ML estimates for materials that may not exist.

When a (001)-oriented surface of Zr8Si2O (space group C2/m) is calculated with ML-DFT (r2SCAN), the meta-GGA (r2SCAN) adsorption energy for *H is -1.41 eV.